## cubic MgY₂O₄ (Fd3̄m, no. 227), neutral point defect Vac_Mg, μ_Mg at the Mg-rich limit
ML-r2SCAN results
defect formation energy: 9.21 eV

## hexagonal Ba₉Ca₂Th₄Mg₉ (P6₃/m, no. 176), neutral point defect Vac_Ba, μ_Ba at the Ba-rich limit
ML-r2SCAN results
defect formation energy: 1.07 eV

## Ru4FeSi2S7 (P1), neutral Ru vacancy, Ru-rich
ML-r2SCAN results
defect formation energy: 1.56 eV

## tetragonal MnPt₉Sb₂ (P4/mmm, no. 123), neutral point defect Vac_Pt, μ_Pt at the Pt-rich limit
ML-r2SCAN results
defect formation energy: 0.39 eV

## orthorhombic Sc₂Ag₅Zn₅ (Cmmm, no. 65), neutral point defect Vac_Zn, μ_Zn at the Zn-rich limit
ML-r²SCAN+rVV10 results
defect formation energy: 1.02 eV

## hexagonal Th₃GeSi (P6̄m2, no. 187), neutral point defect Vac_Th, μ_Th at the Th-rich limit
ML-r2SCAN results
defect formation energy: 2.39 eV

## tetragonal YPd₄AuAl₂ (I4/mmm, no. 139), neutral point defect Vac_Al, μ_Al at the Al-rich limit
ML-r2SCAN results
defect formation energy: 2.40 eV

## monoclinic YSbSe₄ (Cc, no. 9), neutral point defect Vac_Se, μ_Se at the Se-rich limit
ML-r²SCAN+rVV10 results
defect formation energy: 0.89 eV

## Ca2ZnFe(CO3)4 (C2), neutral O vacancy, O-rich
ML-r²SCAN+U results
defect formation energy: 4.62 eV

## rhombohedral LaBiTe₃ (R3m, no. 160), neutral point defect Vac_Te, μ_Te at the Te-rich limit
ML-r²SCAN+rVV10 results
defect formation energy: 2.13 eV

## InAlO3 (P-31m), neutral O vacancy, O-rich
ML-HSE06+D3 results
defect formation energy: 4.94 eV

## VCr3Ru4(BO3)8 (P-1), neutral O vacancy, O-rich
ML-r2SCAN results
defect formation energy: 5.04 eV

## Ag2AlTbSe4 (I-4), neutral Al vacancy, Al-rich
ML-r2SCAN results
defect formation energy: 4.67 eV

## cubic LiPd₂Si (Fm3̄m, no. 225), neutral point defect Vac_Pd, μ_Pd at the Pd-rich limit
ML-r2SCAN results
defect formation energy: 1.17 eV

## calciotantite (CaTa₄O₁₁), neutral point defect Vac_Ca, μ_Ca at the Ca-rich limit
ML-r2SCAN results
defect formation energy: 11.32 eV

## BaNi2(AsO4)2 (R-3), neutral O vacancy, O-rich
ML-r2SCAN results
defect formation energy: 2.39 eV

## orthorhombic GaScN₂ (Pmc2₁, no. 26), neutral point defect Vac_N, μ_N at the N-rich limit
ML-r2SCAN results
defect formation energy: 3.55 eV

## orthorhombic Ba₃P₂Si₂ (Immm, no. 71), neutral point defect Vac_Ba, μ_Ba at the Ba-rich limit
ML-r2SCAN results
defect formation energy: 2.56 eV

## triclinic Cs₄B₉Se₉ (P1̄, no. 2), neutral point defect Vac_Se, μ_Se at the Se-rich limit
ML-r²SCAN+rVV10 results
defect formation energy: 2.77 eV

## orthorhombic ZnCd₂S₃ (Fdd2, no. 43), neutral point defect Vac_S, μ_S at the S-rich limit
ML-r2SCAN results
defect formation energy: 2.96 eV

## La5PdIn2 (Pbam), neutral Pd vacancy, Pd-rich
ML-r2SCAN results
defect formation energy: 2.35 eV

## ZrMgPd (F-43m), neutral Pd vacancy, Pd-rich
ML-r²SCAN+rVV10 results
defect formation energy: 2.80 eV

## monoclinic Na₂YScS₄ (P2/m, no. 10), neutral point defect Vac_S, μ_S at the S-rich limit
ML-r2SCAN results
defect formation energy: 4.86 eV

## KZr2Te4 (R-3m), neutral Te vacancy, Te-rich
ML-r2SCAN results
defect formation energy: 3.05 eV

## Sn4Bi2Se (Pbam), neutral Se vacancy, Se-rich
ML-r2SCAN results
defect formation energy: 1.92 eV

## Hf3Cu2P4 (R-3m), neutral Cu vacancy, Cu-rich
ML-r2SCAN results
defect formation energy: 0.19 eV

## Na3Mo8Se12 (C2/m), neutral Se vacancy, Se-rich
ML-r2SCAN results
defect formation energy: 2.63 eV

## Ba4Mg2Sb2Te3 (P-3m1), neutral Te vacancy, Te-rich
ML-r²SCAN+rVV10 results
defect formation energy: 4.53 eV

## rhombohedral Y₄Pd₂Cu (R32, no. 155), neutral point defect Vac_Cu, μ_Cu at the Cu-rich limit
ML-r2SCAN results
defect formation energy: 0.64 eV

## rhombohedral Zn₄MnSe₅ (R3m, no. 160), neutral point defect Vac_Zn, μ_Zn at the Zn-rich limit
ML-r2SCAN results
defect formation energy: 3.33 eV

## CsGe3TaO9 (P-6c2), neutral Ge vacancy, Ge-rich
ML-r2SCAN results
defect formation energy: 9.26 eV

## triclinic La₂As₄O₉ (P1̄, no. 2), neutral point defect Vac_As, μ_As at the As-rich limit
ML-r2SCAN results
defect formation energy: 3.76 eV